Estimates, from a fitted model

Columns: ML-estimated Debye temperature [K]; ML-estimated linear thermal expansivity [10⁻⁶/K]; ML-estimated enthalpy of formation [eV/atom]; ML-estimated atomic volume Ω [Å³]; ML-estimated Young modulus [GPa]
MgCr2As2 | 298, 16, -0.39, 16.97, 90
LuMgGe | 314, 14, -0.69, 21.1, 125
SrFe2As1.36P0.64 | 301, 14, -0.70, 18.23, 107
Re0.82Mo0.18 | 360, 6.5, 0.02, 14.89, 386
Ba3Mg2As2O2 | 275, 14, -1.9, 23.6, 87
NaYb(WS4)2 [C2/c] | 210, 13, -1.0, 22.7, 45.0
Hf0.33Nb0.67 | 185, 7.5, -0.05, 19.53, 75
SmSbS | 262, 14, -1.6, 24.4, 96
FeCo5W6 | 353, 7.9, -0.01, 13.30, 294
LaNbTi | 190, 8, 0.01, 23.8, 58
Ba6Zn3Cl2O12 | 276, 20, -2.2, 17.65, 70
TaSe0.57Te1.43 | 164, 11, -0.56, 25.2, 60
Gd2Fe3P5 | 446, 12, -1.0, 15.38, 206
PrNi4In | 297, 13, -0.37, 15.19, 129
Sc2CdO4 | 486, 7.0, -3.2, 12.75, 165
Pt0.9Au0.1 | 236, 9, 0.02, 15.15, 182
Ba2SnP3F2 [Pnma] | 263, 15, -1.9, 23.1, 64
La3ZrGe5 | 290, 13, -0.9, 23.7, 115
NiSn4 | 232, 17, -0.16, 22.3, 85
Ba2Cu2Zn(TeO)2 | 218, 16, -1.5, 20.6, 79
TiVTaLi3 | 277, 15, 0.06, 17.20, 65
K4Pt2O | 172, 29, -0.61, 28.3, 31.0
ErSi2 | 330, 13, -0.56, 17.62, 111
TeS | 166, 28, 0.00, 27.7, 32.5